Rough figures, taken from calculations and perturbed at random

crystal & system & method & result \\
\hline
monoclinic zirconia & defect pair of substitutional Hf on the Zr site and substitutional Si on the Zr site (HfZr–SiZr) & approximate HSE06 & transition level ε(-/0) measured from the VBM 4.78 eV \\
w-aluminum nitride & defect pair of substitutional C on the N site and substitutional O on the N site (CN–ON) & approximate HSE06 & transition level ε(2-/0) measured from the VBM 5.49 eV \\